These calculated values have been blurred a little, so none is exact.

Going by approximate HSE06 with spin–orbit coupling, the valence band step from InAs to In0.5Al0.5As0.625Sb0.375 for the In0.5Al0.5As0.625Sb0.375/InAs heterojunction on a (001) InAs substrate should be about 0.16 eV.
For the KTa0.25Nb0.75O3/LaScO3 heterojunction on a (001) NdScO3 substrate, the approximate dielectric-dependent hybrid with spin–orbit coupling valence band step from LaScO3 to KTa0.25Nb0.75O3 is about -0.03 eV.
Q: What is the approximate HSE06 with spin–orbit coupling valence band step from In0.1875Ga0.8125Sb to InAs for InAs/In0.1875Ga0.8125Sb on GaSb(001)? A: -0.62 eV.
In approximate dielectric-dependent hybrid with spin–orbit coupling, the valence band step from K0.5Ag0.5NbO3 to SrTiO3 associated with SrTiO3/K0.5Ag0.5NbO3 on SrTiO3(001) is -0.1 eV.
Modelling In0.625Al0.375As0.6875Sb0.3125/InAs0.8125Sb0.1875 on GaSb(110) with approximate HSE06 with spin–orbit coupling, one finds that the valence band step from InAs0.8125Sb0.1875 to In0.625Al0.375As0.6875Sb0.3125 is about -0.1 eV.
The approximate HSE06 with spin–orbit coupling value of the valence band step from In0.8125Al0.1875As0.5P0.5 to InP for the InP/In0.8125Al0.1875As0.5P0.5 heterojunction on a (001) InP substrate is -0.27 eV.
In the approximate HSE06 with spin–orbit coupling description of GaAs0.125P0.875/AlAs0.125P0.875 on AlP(001), the valence band step from AlAs0.125P0.875 to GaAs0.125P0.875 is 0.78 eV.
With the approximate HSE06 with spin–orbit coupling functional, the valence band step from In0.125Ga0.875As0.75P0.25 to In0.75Al0.125Ga0.125P for In0.75Al0.125Ga0.125P/In0.125Ga0.875As0.75P0.25 on GaAs(001) works out to about -0.54 eV.
According to approximate HSE06 with spin–orbit coupling, the valence band step from Si0.5Ge0.5 to Ge for Ge/Si0.5Ge0.5 on Si0.5Ge0.5(001) equals about 0.4 eV.
Within approximate HSE06 with spin–orbit coupling, the valence band step from GaP to Al0.1875Ga0.8125As for the AlGaAs (18.75% Al)/GaP heterojunction on a (001) AlP substrate comes to 0.6 eV.
The approximate HSE06 with spin–orbit coupling valence band step from Al0.5Ga0.5As to In0.25Al0.75As0.375P0.625 for the In0.25Al0.75As0.375P0.625/AlGaAs (50% Al) heterojunction on a (001) In0.5625Al0.4375P substrate is -0.37 eV.
The predicted valence band step from Al0.0625Ga0.9375N to Al0.625Ga0.375N for the AlGaN (62.5% Al)/AlGaN (6.25% Al) heterojunction on a (0001) AlN substrate (remark: this method failed a lab check: barrier for holes), using approximate HSE06 with spin–orbit coupling, is about -0.39 eV.
The approximate dielectric-dependent hybrid with spin–orbit coupling prediction for the valence band step from La0.5Y0.5ScO3 to CaSnO3 of CaSnO3/La0.5Y0.5ScO3 on CaSnO3(001) is about -0.79 eV.
Evaluating the valence band step from In0.375Ga0.625As to InP for the InP/InGaAs (37.5% In) heterojunction on a (001) InP substrate with approximate HSE06 with spin–orbit coupling gives about -0.40 eV.
The valence band step from In0.125Al0.875As to In0.5Ga0.5As for In0.5Ga0.5As/In0.125Al0.875As on In0.25Ga0.75As(001), according to approximate HSE06 with spin–orbit coupling, is about 0.32 eV.
Applied to the InAsP (62.5% P)/In0.6875Ga0.3125As0.3125P0.6875 heterojunction on a (001) InP substrate, approximate HSE06 with spin–orbit coupling gives the valence band step from In0.6875Ga0.3125As0.3125P0.6875 to InAs0.375P0.625 as 0.00 eV.
For the PbZrO3/BaSn0.5Ge0.5O3 heterojunction on a (001) BaSn0.5Ge0.5O3 substrate, the approximate dielectric-dependent hybrid with spin–orbit coupling valence band step from BaSn0.5Ge0.5O3 to PbZrO3 is about 1.24 eV.
Approximate HSE06 with spin–orbit coupling | the HgZnTe (6.25% Hg)/ZnCdSe (18.75% Zn) heterojunction on a (001) InP substrate | valence band step from Zn0.1875Cd0.8125Se to Hg0.0625Zn0.9375Te | 1.00 eV
